Estimates, from a fitted model

Columns: ML-estimated lattice thermal conductivity [W/(m K)]; ML-estimated Debye characteristic temperature [kelvins]; ML-estimated shear modulus [GPa]
ZnBe2Sb2 (space group P-3m1): 5.3 292 30.8
RbSe: 0.66 150 7.4
Ba0.96Ru4Sb11.4624Tl0.4776: 1.8 257 51
MgK8Si2Se9: 0.49 190 9.4
GeTaFe2: 9 381 95
Mg2BaAs2: 5.1 318 35.9
Fe2TeI: 2.0 155 14.0
CsAg2BS3: 0.36 154 8.8
AuAs2P (space group Im-3): 3.2 232 31.3
Bi3MgSbS7: 0.9 214 21.4
Ta4SiS4: 5.1 289 58
Pr0.9Ru0.2Zn3.8Sb12: 1.1 220 28.9
Nb0.81FeSb0.9S0.1: 6.8 367 80
Na3Ge5P6: 3.5 306 21.8
PdLuMg (space group F-43m): 2.7 204 23.2
GeBi3PrTe7: 0.50 158 19.7
In0.06NbSi0.94Ru2: 7.0 428 125